Rough figures, taken from calculations and perturbed at random.

In the case of Ge on (001)-oriented Si0.25Ge0.75 with In occupying Ge or Si lattice sites at the interface (1.59×10¹⁴ per cm²) (remark: the alloy is an ordered stand-in), the impurity segregation energy (interface minus bulk Si0.25Ge0.75) from approximate HSE06 is about -0.10 eV.
Using approximate HSE06, we find that the impurity segregation energy (interface minus bulk GaAs) for carbon occupying the arsenic site at the boundary between the Al0.5Ga0.5As layer and the underlying GaAs(001) (1.56×10¹⁴ per cm²) is -0.1 eV.
Entry for Ge in place of Al or Ga at the interface of Al0.25Ga0.75As on GaAs(001) (1.56×10¹⁴ per cm²): approximate HSE06 impurity segregation energy (interface minus bulk GaAs) = -0.04 eV.
Estimated segregation energy relative to bulk silicon for Bi in place of Ge or Si at the interface of Si0.75Ge0.25 on Si(001) (0.84×10¹⁴ per cm²) (remark: the alloy is an ordered stand-in) (approximate r2SCAN): -0.05 eV.
For the segregation energy relative to bulk germanium of Si0.5Ge0.5 on Ge(001) with a substitutional S impurity (Ge or Si site) at the interface (0.78×10¹⁴ per cm²) (remark: the alloy is an ordered stand-in), approximate r2SCAN yields -0.24 eV.
The value we adopt for the approximate r2SCAN segregation energy relative to bulk silicon of substitutional Se on the Si site at the GaP/Si(001) interface (0.84×10¹⁴ per cm²) is about -0.16 eV.
The entry for a substitutional Be impurity (Ga or In site) at the In0.5Ga0.5P/GaAs(001) interface (1.56×10¹⁴ per cm²) records the approximate HSE06 impurity segregation energy (interface minus bulk In0.5Ga0.5P) as about -0.19 eV.
Using approximate r2SCAN, we find that the segregation energy relative to bulk germanium for O as an interstitial at the interface of Si0.5Ge0.5 on Ge(001) (1.55×10¹⁴ per cm²) (remark: the alloy is an ordered stand-in) is -1.76 eV.
Here the impurity segregation energy (interface minus bulk Si0.75Ge0.25) for substitutional Al on Ge or Si sites at the Si0.75Ge0.25/Si(110) interface (1.19×10¹⁴ per cm²) (remark: the alloy is an ordered stand-in) is given by approximate HSE06 as 0.0 eV.
Based on approximate r2SCAN, the segregation energy relative to bulk silicon for substitutional Mg on Ge or Si sites at the Si0.5Ge0.5/Si(110) interface (1.19×10¹⁴ per cm²) (remark: another sort of site lies lower; the alloy is an ordered stand-in) is estimated at about -0.54 eV.
